Estimated by a model fitted to DFT

Ge<sub>2</sub>As<sub>2</sub>Te<sub>5</sub>(0001) (P-3m1) on CdS(10-10) (P6<sub>3</sub>mc) | estimated r²SCAN+rVV10 | W<sub>sep</sub>: 0.29 J m⁻²